Estimates, from a fitted model

Columns: ML-estimated direct bandgap [electronvolts]; ML-estimated linear thermal expansion coefficient [10⁻⁶/K]; ML-estimated H_V [GPa]
Si6As | 1.4 4.1 9
SrNi2O4 | 1.5 11 8.0
RbSe | 2.3 31 0.65
AgIn0.79Sn0.21O2 (R-3m) | 2.7 7.3 4.7
Tl0.25Rb0.75MnTe2 | 0.67 22 1.0
Tl2Ho2SeS3 | 2.6 15 1.8
BiTe0.04Se0.96I | 1.3 22 0.75
AgSnSe | 0.69 21 1.1